| Formula | Symmetry | Method | Predicted band gap [eV] |
|---|---|---|---|
| MnBe2GaCu3GeTe8 | P-1, triclinic | ML-HSE | 0.97 |
| Cs16TiSi7Se8S16 | Cm, monoclinic | ML-DD-r²SCANH with spin-orbit coupling | 4.26 |